1. triclinic C11H12O5(0 0 1) slab (space group P1): ML-r2SCAN+rVV10 surface energy γ 0.1 J/m^2
2. Ga0.75Al0.25As/GaP0.6875As0.3125 heterostructure, strained to GaAs (001): ML-HSE06 + spin-orbit coupling (remark: this method failed a lab check) conduction-band edge of GaAs0.3125P0.6875 above that of Al0.25Ga0.75As 0.0 eV
3. K5B2IrF14 (space group Cmc21): ML-r2SCAN+U electron effective mass m* 12 m₀
4. cubic PtFeZn2O6 (space group Pm-3): ML-r2SCAN+U (remark: without LO-TO splitting) ω_max(Γ) 672 cm⁻¹